Estimated by a model fitted to DFT

Crystal  Space group  Case  Theory  Binding energy Eb (energy cost of separating the pair) for neutral pair from neutral constituents [eV]
monoclinic hafnium dioxide  P2_1/c  nearest-neighbor As_O–Ti_Hf pair  surrogate HSE06  0.8